Values estimated by a neural network for possibly hypothetical materials

[ML-r2SCAN+rVV10] CuAlP2S6 in P21, No. 4: isotopically pure average lattice thermal conductivity at 300 K (r2SCAN, BTE) = 3.8 W/m-K
[ML-r²SCAN] KRb2Gd3Mo6O24 in C2/c, No. 15, at 300 K: κ_lat without phonon-isotope scattering = 0.97 W/m-K
[ML-r²SCAN] YSiSbO6 in P2/m, No. 10, temperature: 300: isotopically pure average lattice thermal conductivity at 300 K (r2SCAN, BTE) = 11.9 W/m-K
[ML-r2SCAN+rVV10] Al3Te2AuSe7 in R-3, No. 148, at 300 K: κ_lat without phonon-isotope scattering = 0.84 W/m-K
[ML-r²SCAN] ZrSnSi2O7 in C2, No. 5: isotopically pure average lattice thermal conductivity at 300 K (r2SCAN, BTE) = 2.07 W/m-K
[ML-r²SCAN] BeCl2 in Fm-3m, No. 225: isotopically pure average lattice thermal conductivity at 300 K (r2SCAN, BTE) = 4.7 W/m-K
[ML-r²SCAN] LiAgGa2Te4 in Pc: isotopically pure average lattice thermal conductivity at 300 K (r2SCAN, BTE) = 2.15 W/m-K
[ML-r²SCAN] LaInO3 in Imma, at 300 K: κ_lat without phonon-isotope scattering = 3.2 W/m-K
[ML-r2SCAN+rVV10] Pt31SnS32 in Imm2, No. 44: isotopically pure average lattice thermal conductivity at 300 K (r2SCAN, BTE) = 19.9 W/m-K
[ML-r²SCAN] SnCl4·8H2O in C2/c, No. 15, at 300 K: κ_lat without phonon-isotope scattering = 1.18 W/m-K
[ML-r2SCAN+rVV10] Cs4ZnP2 in Cmc21, No. 36, at 300 K: κ_lat without phonon-isotope scattering = 0.51 W/m-K
[ML-r2SCAN+U] SrGd4Sc2TiO10 in P-1, at 300 K: κ_lat without phonon-isotope scattering = 4.1 W/m-K
[ML-r²SCAN] ErLu3(BO3)4 in R32, No. 155, at 300 K: κ_lat without phonon-isotope scattering = 2.44 W/m-K
[ML-r²SCAN] TlDySe2 in R-3m, No. 166: isotopically pure average lattice thermal conductivity at 300 K (r2SCAN, BTE) = 1.43 W/m-K
[ML-r2SCAN+rVV10] MgZn2AlSe4 in I-42m, No. 121: isotopically pure average lattice thermal conductivity at 300 K (r2SCAN, BTE) = 7.9 W/m-K
[ML-r²SCAN] Ag2HgIrF8 in P2/m, No. 10, at 300 K: κ_lat without phonon-isotope scattering = 0.98 W/m-K